Estimated by a model fitted to DFT

{"compound": "fcc Co(100)/LiTaO3(11-20)", "method": "ML-predicted r²SCAN+rVV10", "remark": "this method failed a lab check: work of separation", "W_sep [J/m^2]": 1.64}
{"compound": "Ta2Se(001)/Fe(110)", "method": "ML-predicted r²SCAN+rVV10", "W_sep [J/m^2]": 1.4}
{"compound": "Mn2Au(110)/LaCuO2(01-12)", "method": "ML-predicted r²SCAN+rVV10", "remark": "this method failed a lab check: work of separation", "W_sep [J/m^2]": 1.18}
{"compound": "Im-3m Li(111) on P-6m2 MoC(11-20)", "method": "ML-predicted r²SCAN+rVV10", "W_sep [J/m^2]": 2.55}
{"compound": "VTc(110)/tetragonal PbTiO3(100)", "method": "ML-predicted r²SCAN+rVV10", "remark": "this method failed a lab check: work of separation", "W_sep [J/m^2]": 2.37}
{"compound": "Fm-3m NaBr(110) on R-3m KSmS2(10-14)", "method": "ML-predicted r²SCAN+rVV10", "W_sep [J/m^2]": 0.44}
{"compound": "AcOCl(001)/AgGaSe2(110)", "method": "ML-predicted r²SCAN+rVV10", "W_sep [J/m^2]": 0.42}
{"compound": "Ti5Se4(110)/RbPrSe2(10-11)", "method": "ML-predicted r²SCAN+rVV10", "remark": "this method failed a lab check: work of separation", "W_sep [J/m^2]": 0.43}
{"compound": "TaTe2(20-1)/Pd4Se(001)", "method": "ML-predicted r²SCAN+rVV10", "W_sep [J/m^2]": 1.69}
{"compound": "Pm-3m MgPd(110) on Fm-3m Ir2P(110)", "method": "ML-predicted r²SCAN+rVV10", "W_sep [J/m^2]": 3.08}
{"compound": "ScNi2(100)/Ba2ZrS4(101)", "method": "ML-predicted r²SCAN+rVV10", "remark": "this method failed a lab check: work of separation", "W_sep [J/m^2]": 1.45}
{"compound": "Co2FeAl(110)/ScNi2(110)", "method": "ML-predicted r²SCAN+rVV10", "W_sep [J/m^2]": 3.93}
{"compound": "LaSn3(110)/HfIr3(111)", "method": "ML-predicted r²SCAN+rVV10", "W_sep [J/m^2]": 2.97}
{"compound": "TiIr3(110)/CuAu3(110)", "method": "ML-predicted r²SCAN+rVV10", "W_sep [J/m^2]": 4.35}
{"compound": "Fe(110) deposited on NbB(111)", "method": "ML-predicted r²SCAN+rVV10", "remark": "this method has passed no lab check, and failed one on pairs that react", "W_sep [J/m^2]": 4.55}
{"compound": "Mg(10-10)/Ba3P14(010)", "method": "ML-predicted r²SCAN+rVV10", "remark": "this method failed a lab check: work of separation", "W_sep [J/m^2]": 0.63}